Machine-learning estimates, not calculations

Compound & Space group & Case & Theory & Remark & Result \\
\hline
β-Ga2O3 & - & P_O-S_O complex & ML-HSE06 & shallow levels aren't counted & transition level above valence band (+1/-1) 2.97 eV \\
m-HfO2 & - & P_O-Co_i pair & estimated HSE06 & shallow levels aren't counted & transition level above valence band (+7/+5) 1.48 eV \\
wurtzite AlN & P63mc & bromine on the nitrogen site next to a H_i interstitial & ML-estimated HSE06 & - & equilibrium binding energy at the conduction band's bottom 0.41 eV \\
GeO2 & P3121 & carbon migration by the interstitial mechanism, α-quartz, charge 0 & surrogate r2SCAN & - & hopping barrier for long-range diffusion 2.2 eV \\
zinc-blende InP & - & Na_In-Si_In pair & surrogate HSE06 & - & pair binding energy for a Fermi level at the valence band's top 0.43 eV \\
hexagonal La2O3 & P-3m1 & Hf on the La site next to Mg substituting for La & ML-predicted HSE06 & shallow levels aren't counted & transition level above valence band (+1/0) 0.69 eV \\
zircon (ZrSiO4) & - & Se_O substitution paired with a vacancy on the Si site & ML-estimated HSE06 & shallow levels aren't counted & +2/+1 thermodynamic level (from VBM) 1.9 eV \\
SiC & - & interstitial Ni [+2], 3C & estimated r2SCAN & - & migration barrier 2.84 eV \\
crystalline InGaZnO4, with Ga and Zn ordered in rows & - & nearest-neighbor pair of cadmium replacing a gallium atom and an Ag_Zn substitution & ML-estimated HSE06 & - & binding energy when E_F lies at the valence band's top 0.06 eV \\
wurtzite ZnO & P63mc & nearest-neighbour pair of Ge on the Zn sublattice and substitutional Be on the Zn site & ML-estimated HSE06 & shallow levels aren't counted & (+2/+1) level measured from the valence band maximum 2.3 eV \\
Y3Al5O12 & Ia-3d & Ge on interstitial sites in the 0 charge state, garnet & ML-estimated r2SCAN & - & diffusion barrier 0.68 eV \\
α-Al2O3 & - & H interstitial and B occupying one Al site side by side & ML-predicted HSE06 & shallow levels aren't counted & (-1/-3) level measured from the valence band maximum 7.7 eV \\
rutile TiO2 & P42/mnm & 1NN complex of Re substituting for Ti with substitutional P on the Ti site & surrogate HSE06 & - & binding energy (positive if they attract) (between neutral defects) 0.21 eV \\
zinc-blende SiGe & F-43m & single P atom replacing Si and a single Cr atom replacing Si side by side, an ordered alloy & ML-predicted HSE06 & - & binding energy with the Fermi level at the valence band's top 0 eV \\
HfZrO4 & Pc & migration of interstitial Cu, ordered ferroelectric, charge +1 & estimated r2SCAN & - & hopping barrier for long-range diffusion 1.22 eV \\
α-quartz SiO2 & - & Sn_Si-V_O complex & ML-HSE06 & - & binding energy (positive if they attract) (Sn_Si(-1) + v_O(0) → Sn_Si–v_O(-1)) 1.89 eV \\